Estimates for ideal, clean interfaces

the Fd-3m NdPt$_{2}$(110)/F-43m BN(110) interface was studied in ML-predicted r2SCAN+rVV10 (remark: this method failed a lab check: work of separation), where its work of separation equals 1.54 J/m².
C2/m Nb2Se(001) on P21/m TiS3(101) was studied in ML-predicted r2SCAN+rVV10 (remark: this method failed a lab check: work of separation), where its work of separation equals 0.72 J/m².